Machine-learning estimates

ML-r²SCAN run on Hf4PN2 (Cmcm) finished: interband imaginary permittivity ε″ at 3 eV = 11.2